Surrogate-model predictions

| Crystal | Functional | Remark | Result |
|---|---|---|---|
| Fm-3m Co2MnSn(111) on Pnma Pt3Ge2(001) | ML-estimated r²SCAN+rVV10 | - | work per unit area to separate the interface into two free surfaces 3.33 J/m^2 |
| F-43m BAs(111)A on Fd-3m ZnFe2O4(111) | ML-estimated r²SCAN+rVV10 | - | work per unit area to separate the interface into two free surfaces 1.63 J/m^2 |
| orthorhombic K2S3(110) on top of rhombohedral GeSb2Te4(0001) | ML-estimated r²SCAN+rVV10 | - | work per unit area to separate the interface into two free surfaces 0.24 J/m^2 |
| Mg(0001) deposited on β-YF3-structured YF3(001) | ML-estimated r²SCAN+rVV10 | this method failed a lab check: a work of adhesion's change between two substrates | reversible work per unit area to separate the interface into two free surfaces 0.67 J/m^2 |
| Y(0001) on VC(110) (rock salt structure) | ML-estimated r²SCAN+rVV10 | this method has passed no lab check, and failed one on pairs that react | reversible work per unit area to separate the interface into two free surfaces 4.43 J/m^2 |
| Fm-3m CaF2(111) on Pm-3m Ca3BiN(110) | ML-estimated r²SCAN+rVV10 | - | work per unit area to separate the interface into two free surfaces 0.56 J/m^2 |
| Pnnm PtGe2(110) on Pm-3m SrMg(100) | ML-estimated r²SCAN+rVV10 | - | work per unit area to separate the interface into two free surfaces 2.21 J/m^2 |
| cubic Ca(110) on top of orthorhombic MgB4(100) | ML-estimated r²SCAN+rVV10 | this method failed a lab check: work of separation | work per unit area to separate the interface into two free surfaces 1.95 J/m^2 |
| cubic Co2MnSi(111) on top of tetragonal FePd(001) | ML-estimated r²SCAN+rVV10 | - | work per unit area to separate the interface into two free surfaces 4.95 J/m^2 |
| cubic SrHg(110) on top of monoclinic Ni3Sn4(20-1) | ML-estimated r²SCAN+rVV10 | - | work per unit area to separate the interface into two free surfaces 1.68 J/m^2 |
| body-centered tetragonal In(110) on top of L12 NbRh3(100) | ML-estimated r²SCAN+rVV10 | - | work per unit area to separate the interface into two free surfaces 3.41 J/m^2 |
| orthorhombic Cr3C2(100) on top of trigonal BaSb2O6(10-12) | ML-estimated r²SCAN+rVV10 | this method failed a lab check: work of separation | work per unit area to separate the interface into two free surfaces 2.82 J/m^2 |
| cubic HoTl(110) on top of tetragonal Nb3Si(110) | ML-estimated r²SCAN+rVV10 | - | work per unit area to separate the interface into two free surfaces 3.02 J/m^2 |
| monoclinic TaS3(10-2) on top of cubic AlAs(110) | ML-estimated r²SCAN+rVV10 | this method failed a lab check: work of separation | work per unit area to separate the interface into two free surfaces 0.3 J/m^2 |
| orthorhombic Cu2SnTe3(101) on top of tetragonal NbPd3(101) | ML-estimated r²SCAN+rVV10 | - | work per unit area to separate the interface into two free surfaces 2.95 J/m^2 |
| Pnma PdGe(101) on P6/mmm AlB2(0001) | ML-estimated r²SCAN+rVV10 | - | work per unit area to separate the interface into two free surfaces 2.56 J/m^2 |
| orthorhombic Pd3Te2(010) on top of antifluorite Rh2P(110) | ML-estimated r²SCAN+rVV10 | - | work per unit area to separate the interface into two free surfaces 2.28 J/m^2 |
| marcasite-type CuSe2(010) on top of foordite SnNb2O6(100) | ML-estimated r²SCAN+rVV10 | this method failed a lab check: work of separation | work per unit area to separate the interface into two free surfaces 0.3 J/m^2 |
| cubic TaN(100) on top of tetragonal ZnGa2Se4(001) | ML-estimated r²SCAN+rVV10 | this method failed a lab check: work of separation | work per unit area to separate the interface into two free surfaces 1.49 J/m^2 |
| face-centered cubic Ag(100) on top of Mn5Si3-type Y5Si3(0001) | ML-estimated r²SCAN+rVV10 | - | work per unit area to separate the interface into two free surfaces 1.99 J/m^2 |
| Fm-3m Co2MnGa(110) on P-421c Pd4Se(100) | ML-estimated r²SCAN+rVV10 | - | work per unit area to separate the interface into two free surfaces 3.85 J/m^2 |
| F-43m ZnS(110) on C2/m SrBi2O4(100) | ML-estimated r²SCAN+rVV10 | - | work per unit area to separate the interface into two free surfaces 0.31 J/m^2 |
| cubic ScAl3(111) on top of rock-salt ThP(100) | ML-estimated r²SCAN+rVV10 | - | work per unit area to separate the interface into two free surfaces 1.53 J/m^2 |
| fcc Co(111) on top of cubic ZrMo2(100) | ML-estimated r²SCAN+rVV10 | - | work per unit area to separate the interface into two free surfaces 4.03 J/m^2 |
| P213 CoSi(111) on 6H SiC(0001)B | ML-estimated r²SCAN+rVV10 | this method failed a lab check: work of separation | work per unit area to separate the interface into two free surfaces 4.05 J/m^2 |
| monazite-type LaVO4(010) on top of rhombohedral BaTiO3(11-20) | ML-estimated r²SCAN+rVV10 | - | work per unit area to separate the interface into two free surfaces 1.55 J/m^2 |
| I41/a BaMoO4(001) on R-3m LaCuO2(01-12) | ML-estimated r²SCAN+rVV10 | - | work per unit area to separate the interface into two free surfaces 0.67 J/m^2 |
| cubic TmAu(110) on top of tetragonal CuBSe2(101) | ML-estimated r²SCAN+rVV10 | this method failed a lab check: work of separation | work per unit area to separate the interface into two free surfaces 1.88 J/m^2 |
| Fm-3m Rh2P(111) on P4mm PbTiO3(100) | ML-estimated r²SCAN+rVV10 | this method failed a lab check: work of separation | work per unit area to separate the interface into two free surfaces 1.16 J/m^2 |
| cubic NdB6(111) on top of hexagonal NbN(10-10) | ML-estimated r²SCAN+rVV10 | - | work per unit area to separate the interface into two free surfaces 1.79 J/m^2 |
| Fd-3m HfMo2(110) on Pmmn Cu3Al(100) | ML-estimated r²SCAN+rVV10 | - | work per unit area to separate the interface into two free surfaces 3.76 J/m^2 |
| fcc Au(110) on top of fcc Rh(111) | ML-estimated r²SCAN+rVV10 | - | work per unit area to separate the interface into two free surfaces 3.06 J/m^2 |